Machine-learning estimates, not calculations

We ran ML-r2SCAN+rVV10 on Ti(10-10) (P6_3/mmc) deposited on ErAuSn(110) (F-43m) (remark: this method failed a lab check: work of separation) and found that its work of separation is 3.1 J/m².